Machine-learning estimates, not calculations

With ML-predicted r2SCAN+rVV10, we obtain for orthorhombic TiGe<sub>2</sub>(010) deposited on rhombohedral MgPdF<sub>6</sub>(0001) (remark: this method failed a lab check: work of separation) an interface separation energy of 3.15 J/m^2. Calculations on rhombohedral Ga<sub>3</sub>PO<sub>7</sub>(11-20) deposited on cubic BP(100) with ML-predicted r2SCAN+rVV10 yield an interface separation energy of 3.32 J/m^2. Calculations on Im-3m Mo(111) on Pm-3m TmMg(110) with ML-predicted r2SCAN+rVV10 yield an interface separation energy of 3.28 J/m^2. Calculations on cubic K<sub>2</sub>SnCl<sub>6</sub>(110) deposited on trirutile-type Bi<sub>2</sub>MgO<sub>6</sub>(110) with ML-predicted r2SCAN+rVV10 yield an interface separation energy of 0.4 J/m^2. With ML-predicted r2SCAN+rVV10, we obtain for I-42m Zr3GeO8(101) on I-42d AgAlTe2(101) an interface separation energy of 0.97 J/m^2. Calculations on hexagonal ZrB<sub>2</sub>(0001) deposited on orthorhombic BaPd(010) with ML-predicted r2SCAN+rVV10 yield an interface separation energy of 1.9 J/m^2. With ML-predicted r2SCAN+rVV10, we obtain for 3C-Ag(100) deposited on orthorhombic PtSi(011) an interface separation energy of 2.12 J/m^2. With ML-predicted r2SCAN+rVV10, we obtain for orthorhombic Bi<sub>2</sub>S<sub>3</sub>(100) deposited on orthorhombic Bi<sub>2</sub>TeO<sub>5</sub>(100) an interface separation energy of 0.28 J/m^2. With ML-predicted r2SCAN+rVV10, we obtain for tetragonal FePt(001) deposited on rhombohedral perovskite LaCuO<sub>3</sub>(01-12) an interface separation energy of 5.17 J/m^2. With ML-predicted r2SCAN+rVV10, we obtain for R3m InGaZnO4(11-20) on Fm-3m CaF2(110) an interface separation energy of 0.93 J/m^2. With ML-predicted r2SCAN+rVV10, we obtain for rutile-type IrO<sub>2</sub>(110) deposited on orthorhombic FeAl<sub>3</sub>Si<sub>2</sub>(100) an interface separation energy of 3.31 J/m^2. With ML-predicted r2SCAN+rVV10, we obtain for tetragonal Mo<sub>5</sub>Si<sub>3</sub>(100) deposited on cubic SrTe(100) (remark: this method failed a lab check: work of separation) an interface separation energy of 1.38 J/m^2. Calculations on cubic HfRu(100) deposited on C49 ZrSi<sub>2</sub>(010) with ML-predicted r2SCAN+rVV10 yield an interface separation energy of 5.1 J/m^2. With ML-predicted r2SCAN+rVV10, we obtain for cubic ScPt<sub>3</sub>(111) deposited on hexagonal GaS(0001) (remark: this method failed a lab check: work of separation) an interface separation energy of 0.83 J/m^2. Calculations on monoclinic NbSb<sub>2</sub>(10-1) deposited on tetragonal TaRu(101) with ML-predicted r2SCAN+rVV10 yield an interface separation energy of 2.49 J/m^2. Calculations on hexagonal Mg(10-10) deposited on CsCl-type YAg(110) with ML-predicted r2SCAN+rVV10 yield an interface separation energy of 1.96 J/m^2. Calculations on the Cd(0001)/corundum-type In<sub>2</sub>O<sub>3</sub>(11−20) interface with ML-predicted r2SCAN+rVV10 (remark: this method failed a lab check: a work of adhesion's change between two substrates) yield a work of interfacial separation per unit area of 0.89 J/m^2. Calculations on MgCu2-type ZrW<sub>2</sub>(110) deposited on trigonal Mg<sub>3</sub>Nb<sub>6</sub>O<sub>11</sub>(11-20) with ML-predicted r2SCAN+rVV10 (remark: this method failed a lab check: work of separation) yield an interface separation energy of 3.06 J/m^2. With ML-predicted r2SCAN+rVV10, we obtain for orthorhombic ScGe(111) deposited on orthorhombic IrSi(011) an interface separation energy of 2.47 J/m^2. Calculations on the CoAl(110)/Nb<sub>2</sub>C(01−11) interface with ML-predicted r2SCAN+rVV10 (remark: this method has passed no lab check, and failed one on pairs that react) yield a work of interfacial separation per unit area of 3.55 J/m^2. With ML-predicted r2SCAN+rVV10, we obtain for bct In(110) deposited on FeSi-type PdGa(110) an interface separation energy of 2.29 J/m^2. With ML-predicted r2SCAN+rVV10, we obtain for the Sc(0001)/HfN(001) interface (remark: this method has passed no lab check, and failed one on pairs that react) a work of interfacial separation per unit area of 2.85 J/m^2. Calculations on CsCl-type TiRe(100) deposited on tetragonal CuAl<sub>2</sub>(101) with ML-predicted r2SCAN+rVV10 yield an interface separation energy of 4.56 J/m^2. Calculations on Pbcm TlF(100) on R-3 MnTiO3(01-12) with ML-predicted r2SCAN+rVV10 yield an interface separation energy of 0.51 J/m^2.